* SrYIr2Ge2 in P-3m1: ML-r2SCAN C12 114 GPa